To the reader: each result here is what a machine-learned model estimates the named functional would give, not a calculation or measurement. Some random noise has been added.

For reference, the estimated DFT-HSE06 neutral-pair binding energy for single-layer MoSe2 containing one S atom in place of a host Se atom and Sn on the Mo sublattice as nearest neighbours is 0.7 eV.
Estimated DFT-HSE06 | P on C's site next to interstitial O in 3C-SiC (F-43m) | association energy (neutral pair from neutral constituents, positive = bound) | about 1.74 eV
Evaluating the work of separation after relaxation for the Co(0001)/tetragonal zirconia-structured ZrO2(001) junction incorporating 3.9 S atoms per square nanometre (remark: not checked against measurements) with estimated DFT-r2SCAN gives 0.1 J m-2.
Our estimated DFT-r2SCAN estimate of the best-site segregation energy (interface minus semiconductor interior) for the a-Al0.5Ca0.5O0.91N0.23/Si3Ge(001) heterointerface hosting an interstitial Li atom (remark: an idealized interface; a learned potential made the glass) is -1.04 eV.
Applied to Se on P's site next to interstitial Hf in zinc-blende GaP (F-43m), estimated DFT-HSE06 gives the binding energy of the complex for neutral pair from neutral constituents (positive if bound) as 0.1 eV.
The binding energy (positive if they attract) (between neutral defects) obtained with estimated DFT-HSE06 for the (Cl$_{i}$ + F$_{i}$) complex in germanium (Ge) is about 1.08 eV.
The table lists the estimated r²SCAN+rVV10 relaxed separation work for the Bi(0001)/Mo2C(111) interface after the addition of C at 1.00 monolayer coverage (remark: this method has passed no lab check, and failed one on pairs that react) as 1.1 J m-2.
For an interstitial Ta atom at the Si(100) face beneath a layer of NiZn (remark: an idealized interface), the estimated DFT-r2SCAN dopant segregation energy is -2.1 eV.
Checked the estimated DFT-HSE06 binding energy of the complex for neutral defects (energy cost of separating the pair) for the (Cr_i–S_Ge) defect complex in α-Ge and got about 1.73 eV.
The table lists the estimated DFT-HSE06 E$_{b}$ for neutral defects (> 0 is attractive) for interstitial Cu next to interstitial Mn in zinc-blende SiGe (F-43m, an ordered alloy) as about 1.02 eV.
When a silver dopant on a zinc site adjacent to an iron dopant on a zinc site (Ag_{Zn}–Fe_{Zn}) in cubic zinc monosulfide is treated with estimated DFT-HSE06, the binding energy (positive if they attract) (between neutral defects) is 3.1 eV.
For the Mo interstitial at the interface of Si(111) with an overlayer of Ti5Sn3 (relaxed from COD 1541129) (remark: an idealized interface), the interfacial segregation energy expected from estimated DFT-r2SCAN is about -3.3 eV.
With exchange and correlation described by estimated DFT-r2SCAN, the segregation energy (energy change on moving the dopant from inside the semiconductor to its most stable interface site) for the Cu_i defect at the Ge(110) face beneath a layer of C49-TiSi2 (C49) (remark: an idealized interface) is -1.3 eV.
Entry for a Cu-on-Al substitution paired with interstitial Ni (Cu_{Al}–Ni_{i}) in alpha-Al2O3: estimated DFT-HSE06 E_bind for neutral defects (isolated defects minus complex) = 6.1 eV.
